# ML estimates for materials that may not exist

compound & space group & method & modulus of elasticity in shear [GPa] \\
\hline
LiGaGe & P-6m2, no. 187 & ML-r2SCAN & 38.1 \\
SmHo$_5$Ge$_{11}$OsRu$_4$ & P1, no. 1 & ML-r2SCAN & 55 \\
Mg$_3$ZnGaCuP & Im-3, no. 204 & ML-r2SCAN & 37.7 \\
PtGa & P2$_1$3, no. 198 & ML-r2SCAN & 61 \\
Mg6Ag5Ge & Pca21 & ML-r2SCAN & 25.0 \\
RhPd12Au3 & P4/mmm & ML-r2SCAN & 51 \\
Ti$_2$AgC & P4/nmm, no. 129 & ML-LDA & 75 \\
In$_2$C & P2, no. 3 & ML-r2SCAN & 28.0 \\
CoZn4Ge & I4/mcm & ML-PBEsol & 44.2 \\
LaInN2 & P-6m2 & ML-r2SCAN & 41.0 \\
Pb$_5$Mg$_5$O$_{14}$ & C2, no. 5 & ML-r2SCAN+U & 56 \\
InAlTeO6 & P321 & ML-r2SCAN & 93 \\
CaLa$_4$Al$_2$Si$_3$Ag$_4$ & R3m, no. 160 & ML-r2SCAN & 34.7 \\
La3Ta4Mo3C8 & I4/m & ML-r2SCAN & 107 \\
La$_2$MnB$_{10}$ & Pbam, no. 55 & ML-r2SCAN & 161 \\
Ho$_3$P$_2$Se & P-3m1, no. 164 & ML-r2SCAN & 64 \\
La$_6$O$_5$Te & C2/m, no. 12 & ML-r2SCAN & 48.9 \\
Zr$_3$C$_2$Te$_2$ & R-3m, no. 166 & ML-r2SCAN+D4 & 35.1 \\
Ac$_3$H$_2$ & P-31c, no. 163 & ML-r2SCAN & 13.6 \\
MgTc$_3$B$_2$ & Ama2, no. 40 & ML-r2SCAN & 106 \\
RhAuAl$_2$ & P3, no. 143 & ML-r2SCAN & 73 \\
InCu8IrPd13Rh13 & Pm-3m & ML-r2SCAN & 73 \\
Zr6CBi & R-3 & ML-r2SCAN & 50 \\
CsMg$_3$ZnAs$_3$ & Pmm2, no. 25 & ML-r2SCAN+rVV10 & 23.3 \\
Sc$_3$As$_4$ & Pm-3m, no. 221 & ML-PBEsol & 30.1 \\
Cs$_3$SbSe$_4$ & Pnma, no. 62 & ML-r2SCAN+rVV10 & 6.4 \\
Y$_4$Sc$_2$Ta$_5$Mo$_4$C$_{15}$ & Cm, no. 8 & ML-r2SCAN & 158 \\
La15Zn3Co5Ni & Pmmn & ML-r2SCAN & 13.4 \\
Ca11LaCd10As9Se9 & Cm & ML-r2SCAN+rVV10 & 29.7 \\
ZrNi5Zn7 & Imm2 & ML-r2SCAN & 60 \\
Rb$_{15}$Ge$_6$TeS$_{18}$Cl$_2$ & P-1, no. 2 & ML-r2SCAN & 7.1 \\
K8Pb3CaCl16 & C2/m & ML-r2SCAN+rVV10 & 9.0 \\